Estimates, from a fitted model

# ML-estimated formation energy [eV/atom]; ML-estimated heat conductivity [W m⁻¹ K⁻¹]; ML-estimated Debye temperature Θ_D [K]; ML-estimated modulus of rigidity [GPa]; ML-estimated volume per atom [Å³ per atom]
Al4La (Imma) | -0.40, 27.7, 404, 44.3, 21
TiPbS4 | -0.86, 1.18, 211, 18.3, 22
Bi2Te2P4O19 | -1.87, 2.01, 367, 37.1, 13.4
Li7Ce2Br5O4 | -2.45, 1.74, 300, 24.8, 17.3
YGaTe3 | -1.02, 1.13, 180, 15.7, 32
PdBi4 (Aea2) | -0.14, 13.8, 120, 13.0, 28
CaPbO3 | -1.99, 2.77, 380, 58, 13.7
Ca2Pt11 | -0.40, 33.9, 276, 82, 17.6
ordered Bi2S1.5Se1.5 | -0.30, 0.81, 178, 19.2, 26
TlICl4 | -0.60, 0.52, 113, 5.2, 33
Na8SiTe6 | -0.91, 0.77, 167, 8.5, 31
Ga6Tm3Ni2 | -0.67, 17.4, 304, 54, 17.5
NiTeH8O8 (P21/c) | -1.11, 1.88, 437, 25.4, 8.3
MgGa2H8 | 0.00, 4.43, 273, 7.6, 13.7
Cr4Eu2O10Si | -2.83, 2.94, 495, 74, 11.5
V0.1Nb3.9N4.6O0.48 | -1.28, 13.4, 565, 155, 10.8
Sn0.95Sb0.05O2 | -1.97, 49.1, 538, 97, 11.9
LaAl0.16Ni4.84 | -0.27, 31.0, 369, 61, 14.4
K6ZnGe2 | -0.21, 0.83, 181, 6.3, 38
Cd(HS)2 (P-3m1) | -0.40, 2.96, 205, 9.6, 17.8
Ca2As2O7 (C2/c) | -2.36, 4.09, 450, 41.9, 13.5
Hf2Pt | -0.89, 12.5, 229, 58, 19.5
CoCl3 | -0.87, 1.89, 228, 13.6, 21
Yb3Al5 | -0.44, 20.9, 317, 45.6, 21
ZrNiF6 (Fm-3m) | -3.32, 3.77, 393, 36.0, 15.3
Mn4P3NiCo6As | -0.46, 5.4, 402, 76, 12.1
Na12Ge3PbO14 | -1.88, 2.40, 373, 25.8, 14.0
Mn9GaAs7 | -0.34, 3.96, 278, 32.9, 17.7
Cd4N | 0.21, 14.4, 186, 24.1, 19.1
GdScBBrO4 | -3.26, 2.71, 364, 40.8, 14.6
SbSe | -0.23, 1.03, 191, 18.5, 27
K2CuBr4 | -1.39, 1.01, 140, 6.2, 32